According to ML-HSE, tetragonal FeN4Zr4 (space group I4/m) has an estimated electronic band gap of 0.00 eV.